triclinic Cr2 H34 Mg7 Mo2 (P1) by ML-DFT-r2SCAN → formation energy from the elements -0.14 eV per atom